Estimates for ideal, clean interfaces

We ran estimated r2SCAN+rVV10 on orthorhombic Li2PdO2(001) with a tetragonal molybdenum dioxide (100) overlayer (remark: this method failed a lab check: work of separation) and found that its work per unit area to separate the interface into two free surfaces is 0.6 J m⁻². We ran estimated r2SCAN+rVV10 on rhombohedral nickel chloride (0001) with a D03 triiron silicide (111) overlayer (remark: this method failed a lab check: work of separation) and found that its work per unit area to separate the interface into two free surfaces is 0.3 J m⁻². We ran estimated r2SCAN+rVV10 on tetragonal copper aluminum disulfide (101) with a hexagonal Ti2AlC(0001) overlayer (remark: this method failed a lab check: work of separation) and found that its work per unit area to separate the interface into two free surfaces is 2.7 J m⁻². When Fd-3m La2Zr2O7(110) on Pnma GeSe(001) is calculated with estimated r2SCAN+rVV10, the work per unit area to separate the interface into two free surfaces is 0.6 J m⁻².